Predictions of a model fitted to DFT for known or invented materials (not simulated directly)

Crystal & Symmetry & Method & Remark & Result \\
\hline
monolayer Bi2Se3 on Al(110) & - & ML-r2SCAN+rVV10 & - & unrelaxed work of separation 1.12 J/m² \\
β-Ga$_{1.75}$In$_{0.25}$O$_{3}$/β-Al$_{0.25}$In$_{0.5}$Ga$_{1.25}$O$_{3}$ interface, coherently strained to (010)-oriented β-In$_{0.25}$Ga$_{1.75}$O$_{3}$ & - & an ML model of a dielectric-dependent hybrid + SOC & this method failed a lab check & hole barrier from the first layer into the second -0.15 eV \\
HgCo3Fe8O16 & Cm & ML-r2SCAN+U & - & formation energy -1.51 eV/atom \\
monoclinic Cs$_{5}$Ta$_{12}$Ni$_{15}$O$_{46}$ & Cm, monoclinic & ML-DFT (r2SCAN) & - & bulk modulus 69 GPa \\